ML estimates for real and hypothetical materials (not first-principles results)

| compound | theory | remark | estimated Tauc band gap [eV] |
|---|---|---|---|
| SiHfMgON glass (15.8 at.% Si, 15.5 at.% Hf, 7.3 at.% Mg, 44.2 at.% O and 17.2 at.% N) | ML-r2SCAN with HSE06's shift | a learned potential made the glass; this method failed a lab check | 4.36 |